Machine-learning estimates, not calculations

| Formula | Method | Remark | Ideal work of separation (W_sep) [J m-2] |
|---|---|---|---|
| dititanium nitride (110) (P42/mnm)/BaAu2O4(112) (I41/a) | ML-predicted r²SCAN+rVV10 | this method failed a lab check: work of separation | 7.4 |
| Hf3AlN(001) (Cmcm)/lithium cyanamide (101) (I4/mmm) | ML-predicted r²SCAN+rVV10 | this method failed a lab check: work of separation | 1 |